A fitted model's guesses for known or invented materials (not simulated directly):

ML-r2SCAN+rVV10 run on orthorhombic La3SnPd7Au2 (#62) finished: optical absorption per unit volume of a small spherical particle in water between 400 and 700 nm = 16.6 μm²/μm³
ML-r2SCAN run on tetragonal NiCu6Pd (#123) finished: optical absorption per unit volume of a small spherical particle in water between 400 and 700 nm = 19.6 μm²/μm³
ML-r2SCAN run on rhombohedral Ca3Pd8Cu (#160) finished: optical absorption per unit volume of a small spherical particle in water between 400 and 700 nm = 21.3 μm²/μm³
ML-r2SCAN run on orthorhombic MgZn (#63) finished: optical absorption per unit volume of a small spherical particle in water between 400 and 700 nm = 6.56 μm²/μm³
ML-r2SCAN run on tetragonal ZrNb7Zn28Mo7 (#115) finished: optical absorption per unit volume of a small spherical particle in water between 400 and 700 nm = 11.5 μm²/μm³
ML-r2SCAN run on Nb2Mo3 (I4/mmm) finished: optical absorption per unit volume of a small spherical particle in water between 400 and 700 nm = 10.4 μm²/μm³
ML-r2SCAN run on Mg5Al8Sc (I-4) finished: optical absorption per unit volume of a small spherical particle in water between 400 and 700 nm = 7.68 μm²/μm³
ML-r2SCAN run on monoclinic SrBeC (#12) finished: optical absorption per unit volume of a small spherical particle in water between 400 and 700 nm = 27.0 μm²/μm³
ML-r2SCAN run on Zr8Nb3Al9In3Au (Immm) finished: optical absorption per unit volume of a small spherical particle in water between 400 and 700 nm = 13.4 μm²/μm³
ML-r2SCAN run on orthorhombic GdV2 (#74) finished: optical absorption per unit volume of a small spherical particle in water between 400 and 700 nm = 12.7 μm²/μm³
ML-r2SCAN run on monoclinic AlPdAu (#8) finished: optical absorption per unit volume of a small spherical particle in water between 400 and 700 nm = 22.4 μm²/μm³
ML-r2SCAN run on YRu2Si (Cmcm) finished: optical absorption per unit volume of a small spherical particle in water between 400 and 700 nm = 14.4 μm²/μm³